These calculated values have been blurred a little, so none is exact.

Turning to a GaS/MoxW1−xSe2 (x = 0.25) van der Waals heterostructure (remark: this method failed a lab check: barrier for holes), the approximate r2SCAN+rVV10 with HSE06 band edges hole barrier from the bottom layer into the top layer amounts to 1.2 eV.
For hafnium hopping between interstitial positions in aluminum nitride (AlN) (q=+2), the migration barrier within the (0 0 1) plane at the approximate HSE06 hybrid DFT level of theory is about 2.13 eV.
The predicted energy of the highest-lying transition state in which the impurity atom moves for diffusion of the Mg_Cd-V_Cd complex in cadmium telluride (CdTe) (q=-2), using approximate r2SCAN meta-GGA, is about 1.3 eV.
The approximate HSE06+SOC electron barrier from the first layer into the second layer for the InxAl1−xSb (x = 0.0625)/HgxCd1−xSe (x = 0.4375) heterojunction, coherently strained to (110)-oriented GaSb (remark: this method failed a lab check: barrier for electrons) is -1.4 eV.
The entry for Na on Zn's site next to Si on Zn's site in wurtzite ZnO (P63mc) (remark: a level of Na_Zn may be missing) records the approximate HSE06 hybrid DFT binding energy of the complex (> 0 is attractive) for (Na_Zn-Si_Zn) (q = +1) formed from Na_Zn (q = -1) + Si_Zn (q = +2) as about 1.1 eV.
Checked the approximate r2SCAN meta-GGA energy of the highest-lying transition state in which the impurity atom moves for vacancy-mediated vanadium diffusion on the nickel sublattice in fluorite-type nickel disilicide (remark: The search reached its limit of time before it had tried every likely hop, so a lower path is likelier than usual; The final single points moved r2SCAN's barrier by +0.37 eV, so it depends on the k-points, or on which electronic state a run finds; In r2SCAN the search met a form with two or more host atoms on other elements' sites, 2.4 eV under the path's top) and got 3.2 eV.
Based on approximate HSE06 hybrid DFT, the migration barrier within the (0 0 1) plane for cobalt hopping between interstitial positions in aluminum nitride (AlN) (q=0, unpaired electrons: 1) (remark: The lowest form's or the saddle's largest moves, in the smaller cell and then in HSE06, add up to over 0.8 Å, so HSE06's value is less sure) is estimated at about 0.93 eV.
